At the ML-r2SCAN+rVV10 with HSE06 band edges level, Ag2ZnSnS4(103) contacted by Pt2Si(112) (remark: this method failed a lab check) shows an n-type SBH of 0.51 eV. At the ML-r2SCAN+rVV10 with HSE06 band edges level, Cmcm Hf3AlN(001) on I4/mmm Ba2ZnN2(001) (remark: this method failed a lab check) shows an n-type SBH of 0.24 eV. At the ML-r2SCAN+rVV10 with HSE06 band edges level, Im-3m Fe(110) on Pmc21 ScAlN2(100) [wurtzite (11-20)] (remark: this method failed a lab check) shows an n-type SBH of 1.78 eV. At the ML-r2SCAN+rVV10 with HSE06 band edges level, TiNb3O6(10-11) contacted by YAg(110) (remark: this method failed a lab check) shows an n-type SBH of 0.47 eV. At the ML-r2SCAN+rVV10 with HSE06 band edges level, TiNiSn(100) contacted by HfB2(10-11) (remark: this method failed a lab check) shows an n-type SBH of 0.18 eV. According to ML-r2SCAN+rVV10 with HSE06 band edges, P63/mmc Co(0001) on Cm AlGa3N4(010) [wurtzite (11-20)] (remark: this method failed a lab check) has an n-type SBH of 1.48 eV. At the ML-r2SCAN+rVV10 with HSE06 band edges level, P4/nmm ZrSiS(001) on Cmmm CdUO4(010) (remark: this method failed a lab check) shows an n-type SBH of 0.60 eV. According to ML-r2SCAN+rVV10 with HSE06 band edges, BaGeS3(001) [P2_12_12_1] contacted by AlB2-type YSi2(10-10) (remark: this method failed a lab check) has an n-type SBH of 0.95 eV. At the ML-r2SCAN+rVV10 with HSE06 band edges level, LaRhO3(001) contacted by HoRh(110) (remark: this method failed a lab check; 4f levels left out) shows an n-type SBH of 0.80 eV. At the ML-r2SCAN+rVV10 with HSE06 band edges level, Pm-3m NdHg(100) on Pm-3m CsBr(110) (remark: this method failed a lab check; 4f levels left out) shows an n-type SBH of 0.87 eV. According to ML-r2SCAN+rVV10 with HSE06 band edges, rhombohedral Ga2O3(0001) contacted by Th(110) (remark: this method failed a lab check) has an n-type SBH of 0.35 eV. At the ML-r2SCAN+rVV10 with HSE06 band edges level, MgO(100) contacted by Nb4AlC3(0001) (remark: this method failed a lab check) shows an n-type SBH of 2.71 eV.